Rough figures, taken from calculations and perturbed at random

anatase TiO$_2$, nearest-neighbor V$_\text{O}$–V$_\text{Ti}$ pair
functional: approximate HSE
remark: the host may rearrange around v_O–v_Ti(+1); the host may rearrange around v_Ti(-1)
E$_{bind}$ (V$_\text{O}$ (q = +2) + V$_\text{Ti}$ (q = -1) → (V$_\text{O}$–V$_\text{Ti}$) (q = +1), positive if bound): 1.34 eV

quartz (SiO$_2$) [P3$_2$21, no. 154], nearest-neighbor B$_\text{Si}$–Cu$_\text{i}$ pair
functional: approximate HSE
remark: the host may rearrange around B_Si–Cu_i(-2); the host may rearrange around Cu_i(-1)
E$_{bind}$ (B$_\text{Si}$ (q = -1) + Cu$_\text{i}$ (q = -1) → (B$_\text{Si}$–Cu$_\text{i}$) (q = -2), positive if bound): -0.09 eV

InGaAs2 [P-4m2], C migration by the interstitial mechanism, ordered zinc-blende, charge +2
functional: approximate r²SCAN
2D migration barrier in the (0 0 1) plane: 0.65 eV

diamond-cubic Ge, nearest-neighbor C$_\text{Ge}$–V$_\text{Ge}$ pair
functional: approximate HSE
E$_{bind}$ (E$_F$ at the CBM, positive if bound): -0.15 eV